crystal; symmetry; method; predicted bandgap energy [eV]
Al12Zn19Ag3Au2; R-3; ML-r2SCAN; 0.00
ThU2Sc6N6; P-31m, no. 162; ML-r2SCAN; 0.00
La3Au5C2S6O9; P-1; ML-r2SCAN; 1.58
GaOF; Pmn21; ML-r2SCAN; 3.22
Ti2CeO5; Cmcm, no. 63; ML-r2SCANh; 0.52
Ag4Ba2S3; P-3m1, no. 164; ML-r2SCAN; 0.00
CaCr4S8; R-3m; ML-r2SCAN; 0.00
Pb2Ag2O3; I4/mmm, no. 139; ML-r2SCAN+rVV10; 0.60
Cr2Mn7C2; Pnma, no. 62; ML-r2SCAN; 0.00
PaCrBa2S6; P21/c, no. 14; ML-r2SCAN; 1.49
InLaBa2S5; Cmc21, no. 36; ML-r2SCAN+rVV10; 2.10
MgBaGe2; Pnma, no. 62; ML-r2SCAN; 0.00